Surrogate-model predictions

With surrogate HSE06, we obtain for the Mo_Al substitutional defect as a nearest neighbour of the Be-on-Al substitution in zinc-blende AlAs a binding energy in the neutral charge state of 1.61 eV.
With ML-HSE06, we obtain for substitutional iodine on the phosphorus sublattice paired with substitutional magnesium on the gallium sublattice in zinc-blende GaP (remark: shallow levels aren't counted) an energy of the +1/-1 transition above the valence band top of 2.2 eV.
Calculations on the nearest-neighbour configuration of C substituting for As and one Re atom in place of a host B atom in zinc-blende BAs with ML-estimated HSE06 yield a binding energy for C_As(-1) + Re_B(0) → C_As–Re_B(-1) of 0.72 eV.
Calculations on the nearest-neighbour pair of the Ga-on-Ge substitution and Sb at a site normally held by Ge in diamond-cubic Ge with estimated HSE06 yield a pair binding energy at total charge 0 of 0.44 eV.
With ML-predicted HSE06, we obtain for the P_Si-Zr_Si pair in β-Si3N4 a binding energy (positive if they attract) (P_Si(+1) + Zr_Si(0) → P_Si–Zr_Si(+1)) of 0.28 eV.
With surrogate r2SCAN, we obtain for interstitial germanium diffusion in InP [F-43m] (zinc-blende, charge +4) a migration barrier of 1.9 eV.
Calculations on the Ni_C-Sc_Si complex in 4H-SiC [P63mc] with ML-HSE06 yield a binding energy (positive if they attract) (Ni_C(+2) + Sc_Si(0) → Ni_C–Sc_Si(+2)) of 1.61 eV.
With ML-estimated HSE06, we obtain for a single As atom replacing N as a nearest neighbour of the Cl_N substitutional defect in wurtzite GaN a binding energy (attraction positive) for As_N(0) + Cl_N(0) → As_N–Cl_N(0) of 0.15 eV.
With estimated HSE06, we obtain for Se at an O site beside a B atom occupying an In site in bixbyite In2O3 a binding energy of the +4 complex of 2.21 eV.
Calculations on interstitial Ag atoms in charge state -1 in HfSiO4 [I41/amd] (zircon-type) with surrogate r2SCAN yield a diffusion barrier of 0.22 eV.
With ML-predicted HSE06, we obtain for the Na_Ga-Ti_Ga pair in zinc-blende GaAs a binding energy of the pair in charge state -2 of 0.11 eV.
With ML-HSE06, we obtain for Te on O's site next to Te on O's site in bixbyite Sc2O3 (remark: shallow levels aren't counted) a thermodynamic +8/+6 level above the valence band of 0.17 eV.